{"formula": "PdAg2Pt3", "sg": "Cmmm", "xc": "ML-r2SCAN meta-GGA", "fraction of daylight transmitted by a 10-nm-thick film [%]": 23.9}
{"formula": "BiSrP₃O₁₀", "sg": "#146", "xc": "ML-r2SCAN meta-GGA", "modulus of elasticity in tension [GPa]": 67}
{"formula": "tetragonal BaTiO₃(210)/orthorhombic Y₃TaO₇(110) heterostructure", "xc": "ML-r2SCAN+rVV10 with HSE06 band edges", "electron barrier from the substrate into the film [eV]": -1.60}
{"formula": "Ca2NiAl3", "sg": "P63/mmc", "xc": "ML-r2SCAN meta-GGA", "elastic tensor component C11 [GPa]": 125}
{"formula": "Mg₃Mo₂O₇ (magnesium molybdenum oxide)", "sg": "#36", "xc": "ML-r2SCAN+U", "Debye temperature [K]": 623}
{"formula": "Li4GeO4", "sg": "Cmcm", "case": "N on Ge's site, in the growth that favours it most", "xc": "ML-r2SCAN with HSE06 band edges", "remark": "further charges may be stable", "defect formation energy ΔHD,q (q = +1, EF = EV) [eV]": 2.77}
{"formula": "RbFe₂O₃ (rubidium iron oxide)", "sg": "#63", "xc": "ML-r2SCAN meta-GGA", "spin-wave bandwidth [meV]": 197}
{"formula": "Ca-Cu-In compound Ca₂CuIn₃", "sg": "#8", "xc": "ML-r2SCAN meta-GGA", "ratio of absorption cross-section to particle volume for a small sphere suspended in water at wavelengths of 400 to 700 nm [μm²/μm³]": 16.5}
{"formula": "Sr-Ni-Rh compound Sr₂NiRh₃", "sg": "#166", "xc": "ML-r2SCAN meta-GGA", "net magnetization [T]": 0.051}
{"formula": "Y-Mg-Ni compound YMg₁₄Ni", "sg": "#38", "xc": "ML-r2SCAN meta-GGA", "density of states at the Fermi level [per eV per atom]": 0.431}
{"formula": "Pt-In compound PtIn₃", "sg": "#166", "xc": "ML-r2SCAN meta-GGA", "interband ε2 at 2 eV": 25.0}
{"formula": "YAg₂ScN₄ (yttrium silver scandium nitride)", "sg": "#23", "xc": "ML-r2SCAN+rVV10", "lowest plasmon frequency [eV]": 9.1}